A fitted model's guesses for known or invented materials

Calculations on rhombohedral C1 Dy2 F2 (space group R-3m, rhombohedral) with ML-r2SCAN+rVV10 shifted to the HSE06 gap yield a refractive index at a wavelength of 589 nm of 2.97. Calculations on Ca3SrNb2O9 (space group P63/m) with ML-r2SCAN shifted to the HSE06 gap yield a refractive index at a wavelength of 589 nm of 1.99. Calculations on arsenic dioxide (space group P$\bar{1}$, triclinic) with ML-r2SCAN+rVV10 shifted to the HSE06 gap yield a refractive index at a wavelength of 589 nm of 1.94. With ML-r2SCAN shifted to the HSE06 gap, we obtain for K$_3$Mg$_2$O$_6$Pa (space group Amm2, orthorhombic) a refractive index at a wavelength of 589 nm of 1.78. With ML-r2SCAN+U shifted to the HSE06 gap, we obtain for BiWCrO6 (space group P42nm) a refractive index at a wavelength of 589 nm of 2.65. With ML-r2SCAN shifted to the HSE06 gap, we obtain for Ba$_2$Cl$_4$K$_4$O$_{13}$P$_2$S$_2$ (space group P$\bar{1}$, triclinic) a refractive index at a wavelength of 589 nm of 1.62. With ML-r2SCAN shifted to the HSE06 gap, we obtain for AgS$_4$ScSr$_2$ (space group P2/m, monoclinic) a refractive index at a wavelength of 589 nm of 2.57. Calculations on Li4GaCr3O8 (space group P2/m) with ML-r2SCAN+U+rVV10 shifted to the HSE06 gap yield a refractive index at a wavelength of 589 nm of 2.01. Calculations on Ga$_3$H$_8$Na (space group Pmn2$_1$, orthorhombic) with ML-r2SCAN+rVV10 shifted to the HSE06 gap yield a refractive index at a wavelength of 589 nm of 1.96. Calculations on C$_6$H$_{12}$Br$_2$GeSe$_2$ (space group Cmc2$_1$, orthorhombic) with ML-r2SCAN+rVV10 shifted to the HSE06 gap yield a refractive index at a wavelength of 589 nm of 2.15. Calculations on BaBi$_2$O$_4$ (space group Imma, orthorhombic) with ML-r2SCAN shifted to the HSE06 gap yield a refractive index at a wavelength of 589 nm of 2.46. Calculations on Pr2PdSnO7 (space group Imma) with ML-r2SCAN shifted to the HSE06 gap yield a refractive index at a wavelength of 589 nm of 2.45. Calculations on C$_{12}$H$_{14}$Cl$_2$N$_2$Sn (space group P2$_1$/c, monoclinic) with ML-r2SCAN+rVV10 shifted to the HSE06 gap yield a refractive index at a wavelength of 589 nm of 1.85. With ML-r2SCAN+rVV10 shifted to the HSE06 gap, we obtain for RbAuS (space group Cmcm) a refractive index at a wavelength of 589 nm of 2.25. Calculations on gallium(II) sulfide (space group P2/m, monoclinic) with ML-r2SCAN+rVV10 shifted to the HSE06 gap yield a refractive index at a wavelength of 589 nm of 2.63. Calculations on strontium nitride (space group R$\bar{3}$c, rhombohedral) with ML-r2SCAN+rVV10 shifted to the HSE06 gap yield a refractive index at a wavelength of 589 nm of 2.83. With ML-r2SCAN shifted to the HSE06 gap, we obtain for Bi$_2$O$_4$Zn (space group R$\bar{3}$m, rhombohedral) a refractive index at a wavelength of 589 nm of 2.43. Calculations on GdMgO$_6$PtY (space group R3, rhombohedral) with ML-r2SCAN shifted to the HSE06 gap yield a refractive index at a wavelength of 589 nm of 2.19. Calculations on CsCaPS4 (space group P21/m) with ML-r2SCAN+rVV10 shifted to the HSE06 gap yield a refractive index at a wavelength of 589 nm of 2.12. Calculations on Ag$_3$BiCu$_2$MgS$_7$Si (space group P321, trigonal) with ML-r2SCAN shifted to the HSE06 gap yield a refractive index at a wavelength of 589 nm of 3.04. With ML-r2SCAN shifted to the HSE06 gap+SOC, we obtain for AlAt (space group P$\bar{1}$, triclinic) a refractive index at a wavelength of 589 nm of 3.19. With ML-r2SCAN shifted to the HSE06 gap, we obtain for CuSbGeS4 (space group I-4) a refractive index at a wavelength of 589 nm of 3.28. Calculations on Al$_2$BiNdO$_6$ (space group Imm2, orthorhombic) with ML-r2SCAN shifted to the HSE06 gap yield a refractive index at a wavelength of 589 nm of 2.21. With ML-r2SCAN+rVV10 shifted to the HSE06 gap, we obtain for SeH7ClCuN2O6 (space group Pnma) a refractive index at a wavelength of 589 nm of 1.64. Calculations on Rb2ReH7 (space group C2/c) with ML-r2SCAN shifted to the HSE06 gap yield a refractive index at a wavelength of 589 nm of 1.87. Calculations on Na$_3$NbS$_4$ (space group P$\bar{4}$2$_1$c, tetragonal) with ML-r2SCAN+rVV10 shifted to the HSE06 gap yield a refractive index at a wavelength of 589 nm of 2.34. With ML-r2SCAN+rVV10 shifted to the HSE06 gap, we obtain for CsI$_4$LiSr (space group P2$_1$/m, monoclinic) a refractive index at a wavelength of 589 nm of 1.90. With ML-r2SCAN shifted to the HSE06 gap, we obtain for Ba$_3$Nb$_2$O$_9$Sr (space group P6$_3$/m, hexagonal) a refractive index at a wavelength of 589 nm of 2.00. Calculations on HfTeS4 (space group C2/m) with ML-r2SCAN+rVV10 shifted to the HSE06 gap yield a refractive index at a wavelength of 589 nm of 4.47. Calculations on As$_3$Ba$_8$Cl$_4$P (space group R$\bar{3}$m, rhombohedral) with ML-r2SCAN+rVV10 shifted to the HSE06 gap yield a refractive index at a wavelength of 589 nm of 2.77. Calculations on O$_{13}$Sb$_3$Si$_2$SrTl (space group P$\bar{3}$1m, trigonal) with ML-r2SCAN shifted to the HSE06 gap yield a refractive index at a wavelength of 589 nm of 1.86. With ML-r2SCAN shifted to the HSE06 gap, we obtain for Ge$_2$S$_6$Sn (space group Ibam, orthorhombic) a refractive index at a wavelength of 589 nm of 2.44.